Learned estimates of DFT results for materials that may not exist.

[ML-HSE06] Ge3P4 [P-43m], Ge on P's site (remark: further charges may be stable): (+1/0) thermodynamic transition level above the valence band edge = 0.3 eV
[ML-DD-RSH-CAM] GaSb [P63mc], Si on Ga's site (remark: further charges may be stable): (+1/0) thermodynamic transition level above the valence band edge = 0.8 eV
[ML-HSE06] CaTe3 [P-421m], Br on Te's site (remark: further charges may be stable): (+1/0) thermodynamic transition level above the valence band edge = 0.9 eV
[ML-HSE06] RhSbSe [#198], Cl_Se defect (remark: further charges may be stable): (+1/0) thermodynamic transition level above the valence band edge = 1.1 eV
[ML-HSE06] Al₃Te₅ [#58], Ti_Al defect (remark: further charges may be stable): (+1/0) thermodynamic transition level above the valence band edge = 0.1 eV
[ML-HSE06] C₄H₁₂O₁₀Sr [#2], V_O defect (remark: further charges may be stable): (+1/0) thermodynamic transition level above the valence band edge = 1.1 eV
[ML-r²SCAN with HSE06 band edges] ScVO4 [Cmcm], Cl on O's site (remark: further charges may be stable): (+1/0) thermodynamic transition level above the valence band edge = 3.2 eV
[ML-r²SCAN+rVV10 with HSE06 band edges] BiSbS3 [Pnma], S on Sb's site (remark: further charges may be stable): (+1/0) thermodynamic transition level above the valence band edge = 0.9 eV
[ML-HSE06] B3 MgTe, Al_Mg defect (remark: further charges may be stable): (+1/0) thermodynamic transition level above the valence band edge = 2.9 eV
[ML-r²SCAN with HSE06 band edges] BBi₃O₉Te [#173], Pb_Bi defect (remark: further charges may be stable): (+1/0) thermodynamic transition level above the valence band edge = 1.0 eV
[ML-HSE06] LiO₃V [#161], Li_V defect (remark: further charges may be stable): (+1/0) thermodynamic transition level above the valence band edge = 1.6 eV
[ML-HSE06] H₃NaO₅S [#33], Oᵢ defect (remark: further charges may be stable): (+1/0) thermodynamic transition level above the valence band edge = 1.9 eV
[ML-r²SCAN with HSE06 band edges] Sc2Se3 [P-1], Se vacancy (remark: further charges may be stable): (+1/0) thermodynamic transition level above the valence band edge = 1.6 eV
[ML-r²SCAN with HSE06 band edges] Cu₆S₈Se₄Sn₃Zn₃ [#8], Al_Zn defect (remark: further charges may be stable): (+1/0) thermodynamic transition level above the valence band edge = 0.9 eV
[ML-DD-RSH-CAM] O₆Sc₃Y [#11], Co_Y defect (remark: further charges may be stable): (+1/0) thermodynamic transition level above the valence band edge = 1.0 eV
[ML-DD-RSH-CAM] ordered Mg₀.₁₂₅Zn₀.₈₇₅O [#8], Hᵢ defect (remark: further charges may be stable): (+1/0) thermodynamic transition level above the valence band edge = 4.2 eV
[ML-HSE06] P₂SiZn [#122], Siᵢ defect (remark: further charges may be stable): (+1/0) thermodynamic transition level above the valence band edge = 1.4 eV
[ML-HSE06] In₂Mg₄O₉ [#165], In_Mg defect (remark: further charges may be stable): (+1/0) thermodynamic transition level above the valence band edge = 3.4 eV
[ML-HSE06] LaO₄V [#14], Hᵢ defect (remark: further charges may be stable): (+1/0) thermodynamic transition level above the valence band edge = 3.4 eV
[ML-r²SCAN with HSE06 band edges] YWN3 [C2/c], Ge on N's site (remark: further charges may be stable): (+1/0) thermodynamic transition level above the valence band edge = 1.8 eV
[ML-r²SCAN with HSE06 band edges] YTaO4 [C2/c], W on Ta's site (remark: further charges may be stable): (+1/0) thermodynamic transition level above the valence band edge = 3.9 eV
[ML-r²SCAN with HSE06 band edges] F₃MgRb [#221], V_F defect (remark: further charges may be stable): (+1/0) thermodynamic transition level above the valence band edge = 7.1 eV
[ML-r²SCAN+rVV10 with HSE06 band edges] ordered AlSb₀.₂₅As₀.₇₅ [#215], O_Sb defect (remark: further charges may be stable): (+1/0) thermodynamic transition level above the valence band edge = 1.1 eV
[ML-r²SCAN with HSE06 band edges] RbSn3W3O9F7 [P21], F vacancy (remark: further charges may be stable): (+1/0) thermodynamic transition level above the valence band edge = 2.7 eV
[ML-r²SCAN+rVV10 with HSE06 band edges] RhPoCl [C2/m], interstitial Cl (remark: further charges may be stable): (+1/0) thermodynamic transition level above the valence band edge = 0.6 eV
[ML-HSE06] BiMnSbS4 [Cmc21], Sb on Bi's site (remark: further charges may be stable): (+1/0) thermodynamic transition level above the valence band edge = 0.3 eV
[ML-HSE06] HgSe₃Zn₂ [#9], vanadium substitutional on Zn (remark: further charges may be stable): (+1/0) thermodynamic transition level above the valence band edge = 1.2 eV
[ML-r²SCAN+rVV10 with HSE06 band edges] Cu2MoS4 [P-42m], P on S's site (remark: further charges may be stable): (+1/0) thermodynamic transition level above the valence band edge = 0.3 eV
[ML-HSE06] As₄Ba₂Sr [#43], N_As defect (remark: further charges may be stable): (+1/0) thermodynamic transition level above the valence band edge = 0.4 eV
[ML-HSE06] LiO₆RuU [#163], Li_Ru defect (remark: further charges may be stable): (+1/0) thermodynamic transition level above the valence band edge = 0.9 eV
[ML-r²SCAN with HSE06 band edges] Sr2ZrCr2O9 [Cmme], La on Sr's site (remark: further charges may be stable): (+1/0) thermodynamic transition level above the valence band edge = 1.7 eV
[ML-DD-RSH-CAM] Al₄O₇Sn [#31], Sb_Sn defect (remark: further charges may be stable): (+1/0) thermodynamic transition level above the valence band edge = 4.0 eV